# A fitted model's guesses for possibly hypothetical materials

We ran ML-r²SCAN+U on monoclinic Ba₂CrNbO₆ (#14) (T/K = 300) and found that its median heat-carrier MFP is 47 nm.

When tetragonal ZnSc₂O₄ (#91) (T/K = 300) is calculated with ML-r2SCAN, the median heat-carrier MFP is 126 nm.

We ran ML-r2SCAN on tetragonal Be₂PbO₄ (#91) (T/K = 300) and found that its median heat-carrier MFP is 119 nm.

We ran ML-r2SCAN on orthorhombic La₅Sc₃O₁₂ (#24) (T/K = 300) and found that its median heat-carrier MFP is 63 nm.

We ran ML-r2SCAN on Mg2ZrGeO6 (P1) (at 300 K) and found that its median heat-carrier MFP is 47 nm.

When tetragonal MgGaAlTe₄ (#82) (T/K = 300) is calculated with ML-r²SCAN+rVV10, the median heat-carrier MFP is 76 nm.

When monoclinic Sr₇Ca₂AsP₅ (#8) (T/K = 300) is calculated with ML-r²SCAN+rVV10, the median heat-carrier MFP is 18.6 nm.

When Dy2S3 (P21/m) (at 300 K) is calculated with ML-r2SCAN, the median heat-carrier MFP is 43 nm.

We ran ML-r2SCAN on Sr2LaNb2Ag3O10 (P-1) (at 300 K) and found that its median heat-carrier MFP is 4.6 nm.

When rhombohedral Cs₃Er₂Cl₉ (#167) (T/K = 300) is calculated with ML-r²SCAN+rVV10, the median heat-carrier MFP is 8.4 nm.

We ran ML-r2SCAN on trigonal BiPdSbO₆ (#149) (T/K = 300) and found that its median heat-carrier MFP is 27.9 nm.

When orthorhombic Ca₂CrO₄Cl (#57) (T/K = 300) is calculated with ML-r²SCAN+U, the median heat-carrier MFP is 7.7 nm.

We ran ML-r2SCAN on Y4Cd2S7O (P2/m) (at 300 K) and found that its median heat-carrier MFP is 12.9 nm.

We ran ML-r2SCAN on orthorhombic Sb₅Y₃O₁₂ (#24) (T/K = 300) and found that its median heat-carrier MFP is 32.3 nm.

When hexagonal SrZnOSe (#186) (T/K = 300) is calculated with ML-r2SCAN, the median heat-carrier MFP is 19.9 nm.

When orthorhombic AlIn₃Cu₂Te₇ (#45) (T/K = 300) is calculated with ML-r²SCAN+rVV10, the median heat-carrier MFP is 88 nm.